{"formula": "monolayer GaSe on a Ti2CCl2 electrode", "xc": "ML-r²SCAN+rVV10 with HSE06 band edges", "remark": "this method failed a lab check", "barrier height Φ_Bn [eV]": 1.4}
{"formula": "monolayer phosphorene on a Cu (100) electrode", "xc": "ML-r²SCAN+rVV10 with HSE06 band edges", "remark": "this method failed a lab check", "barrier height Φ_Bn [eV]": 0.4}